# Neural-network predictions for materials that may not exist

1. Cu8 In3 Pb4 S16 Y1 (P-1): ML-r²SCAN maximum longitudinal phonon frequency at the Gamma point 349 1/cm
2. Mg2AlInGa2Se8 (P21/c): ML-r²SCAN+rVV10 maximum longitudinal phonon frequency at the Gamma point 386 1/cm
3. SrCaS2 (R-3m): ML-r²SCAN maximum longitudinal phonon frequency at the Gamma point 324 1/cm
4. Co1 F3 (R-3c): ML-r²SCAN maximum longitudinal phonon frequency at the Gamma point 660 1/cm